Surrogate-model predictions

## 4H-SiC, Te substitutional on C neighboring a Te substitutional on C
surrogate HSE06 results
Eb for (Te_{C}-Te_{C})[2+] from Te_{C}[0] + Te_{C}[2+] (energy cost of separating the pair): -0.03 eV

## bixbyite In2O3 (Ia-3), As on In's site next to Sb on In's site
surrogate HSE06 results
Eb for neutral pair from neutral constituents (energy cost of separating the pair): 0.36 eV

## ordered Hf0.5Zr0.5O2 (Pc, #7), Na interstitial neighboring a Cd substitutional on Zr, alloy in an ordered configuration
surrogate HSE06 results
Eb for EF at the CBM (energy cost of separating the pair): 0.77 eV

## β-Si3N4, Zr substitutional on Si neighboring a Sb substitutional on Si
ML-estimated HSE06 results
Eb for (Sb_{Si}-Zr_{Si})[3-] from Sb_{Si}[-] + Zr_{Si}[2-] (energy cost of separating the pair): 0.08 eV